Surrogate-model predictions (not calculations)

Calculations on Y20Mg3Cr15Co2 (space group P21/c) with ML-DFT-r2SCAN yield a stiffness matrix element C11 of 97 GPa.